Estimates, from a fitted model

# ML-estimated highest optical phonon frequency [cm⁻¹]; ML-estimated shear modulus [GPa]; ML-estimated formation energy [eV/atom]; ML-estimated volume per atom [Å³]; ML-estimated total thermal conductivity [W/(m K)]
titanium lanthanum tin oxide (Ti0.42La2Sn1.58O7): 740, 80, -3.03, 13.5, 2.3
Zn(CO)2: 1935, 24.5, -0.88, 12.6, 3.4
potassium calcium fluoride (K3CaF5): 335, 18.4, -3.40, 18.1, 3.0
potassium bismuth fluoride (K3BiF6): 433, 13.4, -2.72, 19.0, 1.0
zinc strontium aluminum nitride (Zn0.6825Sr2.0475Al0.18N2): 730, 36.7, -0.78, 19.1, 2.3
LaCl2.94I0.06: 234, 15.7, -2.76, 27, 1.2
Tl2P4O7: 1102, 12.6, -1.85, 16.5, 2.0
calcium praseodymium manganese oxide (Ca0.2Pr0.8MnO3): 632, 77, -2.91, 11.7, 3.3